Neural-network predictions for real and hypothetical materials.

Calculations on amorphous Ti0.8Sr0.2O1.8 on a 1L-MoS2 substrate with ML-r2SCAN with hybrid band edges (remark: a learned potential made the glass; this method failed a lab check) yield a conduction band discontinuity (insulator relative to the semiconductor) of 1.4 eV.
Calculations on amorphous Sr0.7Ge0.3O1.3 on a GaN substrate with ML-r2SCAN with hybrid band edges (remark: a learned potential made the glass; this method failed a lab check) yield a conduction band discontinuity (insulator relative to the semiconductor) of 1.4 eV.